crystal & theory & remark & result \\
\hline
Ca0.5Pb0.5TiO3/BiScO3 on PrScO3(001) & an ML model of a dielectric-dependent hybrid+SOC & this method failed a lab check & conduction band offset (BiScO$_{3}$ relative to Ca$_{0.5}$Pb$_{0.5}$TiO$_{3}$) 0.8 eV \\
β-AlIn$_{x}$Ga$_{1-x}$O$_{3}$ (x = 0.25)/β-Ga$_{2}$O$_{3}$ heterostructure on β-Al$_{0.5}$Ga$_{1.5}$O$_{3}$($\bar{2}$01) & an ML model of a dielectric-dependent hybrid+SOC & this method failed a lab check & conduction band offset (β-Ga$_{2}$O$_{3}$ relative to β-AlIn$_{0.25}$Ga$_{0.75}$O$_{3}$) -0.6 eV \\
PbTiO$_{3}$/LaAl$_{x}$Lu$_{1-x}$O$_{3}$ (x = 0.5) heterostructure on NaTaO$_{3}$(001) & an ML model of a dielectric-dependent hybrid+SOC & this method failed a lab check & conduction band offset (LaAl$_{0.5}$Lu$_{0.5}$O$_{3}$ relative to PbTiO$_{3}$) 3.3 eV \\
La0.5Y0.5ScO3/LaAlO3 on SrSnO3(001) & an ML model of a dielectric-dependent hybrid+SOC & this method failed a lab check & conduction band offset (LaAlO$_{3}$ relative to La$_{0.5}$Y$_{0.5}$ScO$_{3}$) -0.9 eV \\